Rough figures, taken from calculations and perturbed at random

ZnS in F-43m, Si migration by the interstitial mechanism, zinc-blende, charge 0
functional: approximate DFT-r2SCAN
remark: At the highest saddle the closed shell isn't the lowest electronic state
E$_{mig}$ for 3D diffusion: 0.74 eV

bixbyite Y$_2$O$_3$, diffusion of the $\mathrm{Ga_{Y}}$-$\mathrm{V_{Y}}$ complex, triply negative
functional: approximate DFT-r2SCAN
E$_{mig}$ for 3D diffusion: 2.55 eV